- Be3CuO5Sc (No. 160): ML-r2SCAN predicted least direct gap 2.9 eV
- Gd8Sc3Mn4InO24 (P1): ML-r2SCAN predicted least direct gap 1.0 eV
- La12Al20O47S (P1): ML-HSE06 predicted least direct gap 4.3 eV
- C6H5BrN2O (No. 14): ML-r2SCAN+rVV10 predicted least direct gap 3.4 eV